Wherever a method is named below, the value is a machine-learned estimate of what it would give, not a calculation or measurement. Some random noise has been added.

In the case of the Pd-N pair (Pdᵢ–N_O) in monoclinic HfO₂ (P2₁/c), the pair binding energy (neutral pair from neutral constituents, isolated defects minus complex) from ML-HSE06 is 4.5 eV.
[ML-HSE06] The E_b (neutral pair from neutral constituents, energy released on pairing) for a complex of selenium-site silicon and zinc-site rhenium in ZnSe is about 3.3 eV.
Here the pairing energy for neutral defects (positive if bound) for the Y_Si-Br_Si complex in Si is given by ML-HSE06 as about 3.13 eV.
We report the ML-r²SCAN interfacial dopant segregation energy for interstitial vanadium at the interface of Pb (fcc) on SiGe (110) (remark: an idealized interface) as -0.6 eV.
In the case of CaF2 (111) (fluorite structure) coated with Cr (110), with 5.9 atoms/nm² of H at the boundary (remark: this method failed a lab check: a work of adhesion's change between two substrates), the interfacial work of separation (both surfaces relaxed, impurity retained by the one that binds it more strongly) from ML-r2SCAN+rVV10 is about 0.8 J/m².
The ML-r²SCAN relaxed work of adhesion for an interface holding 4.5e14 Cl atoms per square centimetre between Cu (001) and ZrO2-terminated BaZrO3 (001) (cubic perovskite structure) (remark: not checked against measurements) is 0.2 J/m².
The interfacial segregation energy (energy at the preferred interface site, taking the semiconductor interior as zero) for an interface between LaIr5 and Si (111) containing Ga occupying one Si site (remark: an idealized interface), according to ML-r²SCAN, is -0.6 eV.
The table lists the ML-HSE06 association energy (neutral defects, energy released on pairing) for a pair made of interstitial Nb and a Br atom occupying a S lattice site (Nb_i–Br_S) in tungstenite (tungsten disulphide) (P6_3/mmc) as -0.1 eV.
ML-r²SCAN predicts the segregation energy (energy change on moving the dopant from inside the semiconductor to its most stable interface site) for the Cr/Si (001) heterointerface hosting an interstitial Pd atom (remark: an idealized interface) to be -2.0 eV.
What does ML-r²SCAN give for the relaxed separation work (lower of the values for leaving the impurity on the film or on the substrate) of an interface holding 1.8 atoms of O per square nanometre between TiN (001) and Si-terminated V3Si (111) (A15 structure) (remark: not checked against measurements)? about 1.3 J/m².
For the E_bind (neutral defects, > 0 is attractive) for the Mn_Si–Nb_Si pair in diamond cubic Si (Fd-3m, No. 227), the ML-HSE06 value is 2.6 eV.
[ML-HSE06] The binding energy of the complex (neutral pair from neutral constituents, isolated defects minus complex) for a Pd–Zr defect pair (Pd_i–Zr_i) in cuprite (cuprous oxide) is 2.4 eV.
Property: Eb for neutral defects (positive means attraction); system: a nearest-neighbor Ga_Si–Nb_Si pair in silicon-I; ML-HSE06 value: 1.5 eV.
Note on a vacancy on the O sublattice next to a B interstitial defect in cubic Y₂O₃ (Ia3̄): binding energy Eb for neutral pair from neutral constituents (energy cost of separating the pair) with ML-HSE06 is about 2.3 eV.
